Q: What does ML-r²SCAN+rVV10 give for a BiNbO4(010)/CaO(100) stack (remark: this method failed a lab check)?
A: The work of separation W_sep is 0.68 J m⁻².

Q: What does ML-r²SCAN+rVV10 give for a SrWO4(001)/TiSi2(111) [Fddd] stack, coincidence cell 2 (remark: this method failed a lab check)?
A: The work of separation W_sep is 0.68 J m⁻².

Task: estimate the ML-r²SCAN+rVV10 result for Fm-3m Pt(111) on Pnma GeS(100) (remark: this method failed a lab check).
Answer: work of separation W_sep 1.70 J m⁻²

Q: What does ML-r²SCAN+rVV10 give for an InP(110)/BaZnO2(01-12) stack (remark: this method failed a lab check)?
A: The work of separation W_sep is 1.30 J m⁻².

Q: What does ML-r²SCAN+rVV10 give for a Nb3Sn(100)/Ti(0001) stack, coincidence cell 2 (remark: this method failed a lab check)?
A: The work of separation W_sep is 4.10 J m⁻².

Q: What does ML-r²SCAN+rVV10 give for P63/mmc Ti2AlN(10-10) on P4132 Ta3Al2C(100) (remark: this method failed a lab check)?
A: The work of separation W_sep is 2.88 J m⁻².

Q: What does ML-r²SCAN+rVV10 give for a SrHfO3(010)/Nb2B3(010) stack (remark: this method failed a lab check)?
A: The work of separation W_sep is 2.87 J m⁻².

Q: What does ML-r²SCAN+rVV10 give for a RhSi(110)/LaH2(110) stack, coincidence cell 3 (remark: this method failed a lab check)?
A: The work of separation W_sep is 2.08 J m⁻².

Q: What does ML-r²SCAN+rVV10 give for a Mg(10-10)/SrO(100) stack (remark: this method failed a lab check)?
A: The work of separation W_sep is 0.69 J m⁻².

Q: What does ML-r²SCAN+rVV10 give for a Ba3W2O9(11-20)/Co3O4(100) stack (remark: this method failed a lab check)?
A: The work of separation W_sep is 1.31 J m⁻².

Q: What does ML-r²SCAN+rVV10 give for a SnF3(100)/K2Se(111) stack (remark: this method failed a lab check)?
A: The work of separation W_sep is 0.53 J m⁻².

Task: estimate the ML-r²SCAN+rVV10 result for a Ni3Sn4(100)/NaCl(100) stack, coincidence cell 2 (remark: this method failed a lab check).
Answer: work of separation W_sep 0.58 J m⁻²

Q: What does ML-r²SCAN+rVV10 give for a NbP(001)/Cu3Au(100) stack (remark: this method failed a lab check)?
A: The work of separation W_sep is 3.92 J m⁻².

Q: What does ML-r²SCAN+rVV10 give for a PbS(100)/Cd2GeAs4(001) stack, coincidence cell 3 (remark: this method failed a lab check)?
A: The work of separation W_sep is 0.44 J m⁻².

Q: What does ML-r²SCAN+rVV10 give for a Ba2TiSi2O8(110)/Ge(100) stack (remark: this method failed a lab check)?
A: The work of separation W_sep is 0.94 J m⁻².

Q: What does ML-r²SCAN+rVV10 give for a Zn2SnO4(101) [spinel (111)]/TiH2(101) stack (remark: this method failed a lab check)?
A: The work of separation W_sep is 1.58 J m⁻².